Estimated by a model fitted to DFT

According to ML-estimated HSE06, the Co_i-Zr_i complex in Hf0.5Zr0.5O2 in hafnia's polar orthorhombic form, with Hf and Zr in alternate (001) planes has a stabilization energy of the pair in Co_i(+1) + Zr_i(+2) → Co_i–Zr_i(+3) of 0.15 eV.
At the surrogate HSE06 level, the Lu_Ge-Na_Ge pair in quartz-type GeO2 shows a binding energy (positive if they attract) (Lu_Ge(0) + Na_Ge(-1) → Lu_Ge–Na_Ge(-1)) of 1.98 eV.
At the ML-predicted HSE06 level, a single Li atom replacing Zn as a nearest neighbour of a single Al atom replacing In in crystalline InGaZnO4, with Ga and Zn ordered in rows shows a binding energy of the 0 complex of 0.11 eV.
At the ML-predicted HSE06 level, molybdenum on the indium site next to a niobium atom occupying a gallium site in CuAu-I ordered InGaAs2 (an ordered alloy) shows an energy released by the reaction Mo_In(0) + Nb_Ga(+2) → Mo_In–Nb_Ga(+2) of 0.06 eV.
According to ML-estimated HSE06, substitutional Fe on the Ga sublattice beside C in place of one O atom in β-Ga2O3 has a binding energy (Fermi level at the host's own trapped hole's level) of -0.12 eV.
According to surrogate HSE06, a complex of a selenium atom occupying an oxygen site and a Si_O substitution in monoclinic HfO2 in P21/c has a binding energy (positive if they attract) (Se_O(0) + Si_O(-2) → Se_O–Si_O(-2)) of 0.77 eV.
According to ML-predicted HSE06, interstitial Cr next to interstitial O in baddeleyite (ZrO2) has a binding energy of the -3 complex of -0.05 eV.
At the ML-predicted HSE06 level, the B_Be-N_i pair in alpha-BeO shows an association energy for B_Be(-1) + N_i(-3) → B_Be–N_i(-4) of 0.69 eV.
According to surrogate HSE06, Sn at a C site beside Si in place of one C atom in C in Fd-3m has a binding energy (positive if they attract) (Si_C(0) + Sn_C(0) + h⁺ → Si_C–Sn_C(+1)) of -2 eV.
According to estimated HSE06, Si on Al's site next to Sn on Al's site in alpha-Al2O3 in R-3c has a complex binding energy, Si_Al(-3) + Sn_Al(-1) → Si_Al–Sn_Al(-4) of 0.44 eV.
According to ML-predicted HSE06, one Nb atom in place of a host W atom in the first coordination shell of C occupying one Se site in bulk 2H-WSe2 has a binding energy for all-neutral constituents of -0.04 eV.
According to ML-predicted HSE06, a nearest-neighbor pair of germanium at an indium site and a fluorine atom occupying a phosphorus site in zinc-blende InP has a binding energy (positive if they attract) (F_P(0) + Ge_In(+1) → F_P–Ge_In(+1)) of 0.77 eV.
At the ML-predicted HSE06 level, one Mg atom in place of a host Ti atom in the first coordination shell of As occupying one Ti site in rutile TiO2 shows a binding energy for As_Ti(-1) + Mg_Ti(-2) → As_Ti–Mg_Ti(-3) of 0.02 eV.
At the ML-estimated HSE06 level, a nearest-neighbor pair of a F atom occupying an O site and Be at a Ti site in tetragonal SrTiO3 shows a binding energy (positive if they attract) (Fermi level at the host's own trapped hole's level) of 0.34 eV.
At the estimated HSE06 level, a nearest-neighbor pair of interstitial Cu and Ge substituting for Zn in zinc-blende ZnSe shows a complex binding energy with E_F at the valence band's top of -0.71 eV.
According to ML-estimated HSE06, Be at an interstitial site next to an extra Cr atom between lattice sites in diamond-cubic Ge has a pair binding energy (Be_i(+1) + Cr_i(+1) → Be_i–Cr_i(+2)) of 0.83 eV.
At the estimated HSE06 level, a complex of Y at an O site and interstitial Fe in bixbyite Y2O3 shows a pair binding energy (Y_O(+5) + Fe_i(+3) → Y_O–Fe_i(+8)) of -2.47 eV.
According to ML-HSE06, the F_P-O_P pair in 3C-GaP has a E_B (neutral) of 0.94 eV.
According to surrogate HSE06, a F atom occupying a N site next to a Ga_i interstitial in wurtzite GaN has a binding energy at E_F = the valence band's top of -2.47 eV.
At the ML-HSE06 level, the first-neighbour pair formed by the Na-on-Mo substitution and the Cu interstitial in 2H-MoS2 in P63/mmc shows a binding energy with pair and constituents neutral of 2.21 eV.
According to estimated HSE06, a nearest-neighbor pair of interstitial lithium and interstitial fluorine in α-quartz SiO2 has a binding energy (Fermi level at the valence band's top) of -0.67 eV.
At the ML-estimated HSE06 level, a tellurium atom occupying a zinc site beside substitutional lithium on the zinc sublattice in zinc-blende ZnTe shows a binding energy (positive if they attract) (Fermi level at the valence band's top) of 0.44 eV.
At the ML-predicted HSE06 level, the Ag_Al-Se_As complex in zinc-blende AlAs shows a E_B (neutral) of 2.34 eV.
At the estimated HSE06 level, a complex of vanadium at the silicon position and palladium at the carbon position in 4H-silicon carbide shows a complex binding energy for EF at midgap (energy cost of separating the pair) of 1.52 eV.
According to ML-predicted HSE06, the nearest-neighbour pair of Si at a site normally held by O and a single Mg atom replacing In in cubic In2O3 has a complex binding energy for total charge +3 of 2.56 eV.
At the ML-estimated HSE06 level, the Sn_Ga-Li_i pair in zinc-blende GaAs in F-43m shows a binding energy (positive if they attract) (Sn_Ga(+1) + Li_i(+1) + 2 e⁻ → Sn_Ga–Li_i(0)) of -0.05 eV.
At the surrogate HSE06 level, the Zn_Sn-Li_i complex in rutile SnO2 shows a pair binding energy (Zn_Sn(-1) + Li_i(+1) → Zn_Sn–Li_i(0)) of 1.04 eV.
At the surrogate HSE06 level, a complex of arsenic on the scandium site and a V_O vacancy in C-type Sc2O3 shows a binding energy (positive if they attract) (As_Sc(-2) + v_O(0) → As_Sc–v_O(-2)) of 1.94 eV.
According to ML-predicted HSE06, the Si-on-O substitution adjacent to Zn at a site normally held by La in hexagonal La2O3 has a binding energy (attraction positive) for Si_O(+4) + Zn_La(-1) → Si_O–Zn_La(+3) of 2.86 eV.
At the ML-HSE06 level, chlorine at a nitrogen site next to a sulfur atom occupying a nitrogen site in wurtzite AlN in P63mc shows a binding energy (positive if they attract) (Cl_N(+1) + S_N(+1) → Cl_N–S_N(+2)) of -0.39 eV.
According to estimated HSE06, the C_i-Na_i pair in wurtzite ZnO in P63mc has a binding energy for C_i(+1) + Na_i(+1) → C_i–Na_i(+2) of -0.27 eV.
At the ML-estimated HSE06 level, the F_O-Mg_Hf complex in hafnon (HfSiO4) shows a binding energy (positive if they attract) (between neutral defects) of 6.25 eV.